Machine-learning estimates, not calculations

compound; method; remark; separation work [J/m²]
film of Nb2Se(001) on FePt(100); ML-r²SCAN+rVV10; -; 2.55
film of HfW2(100) on Ba3SnO(100); ML-r²SCAN+rVV10; -; 2.63
film of V(100) on RuO2(100); ML-r²SCAN+rVV10; -; 6.41
film of Ag(111) on YMg(110); ML-r²SCAN+rVV10; -; 2.2
film of Co2Si(100) on NaF(100); ML-r²SCAN+rVV10; this method failed a lab check: work of separation; 0.93
film of NbGa3(101) on PrCd(100); ML-r²SCAN+rVV10; -; 2.82
film of CoPt(100) on Ca(110); ML-r²SCAN+rVV10; -; 3.67
R-3m Bi(01-12) on P42/mnm CrO2(100); ML-r²SCAN+rVV10; -; 0.77
film of Co2MnAl(111) on PaN(100); ML-r²SCAN+rVV10; -; 3.63
film of Sb(0001) on Li2CeP2(0001); ML-r²SCAN+rVV10; this method failed a lab check: work of separation; 0.4
film of BiO2(111) on PbCl2(001); ML-r²SCAN+rVV10; -; 0.55
film of SrZnF4(112) on InSe(0001) (P-6m2); ML-r²SCAN+rVV10; -; 0.34